Surrogate-model predictions

HfZrO4 [Pc], Mg on Zr's site next to Re on Zr's site, an ordered alloy | ML-predicted HSE06 (remark: shallow levels aren't counted) | (-/0) acceptor level above the valence band 3.15 eV
α-Al2O3, pair made of a Sc atom occupying an Al lattice site and a C atom occupying an Al lattice site | ML-predicted HSE06 (remark: shallow levels aren't counted) | (3-/-) transition level above the valence band 6.1 eV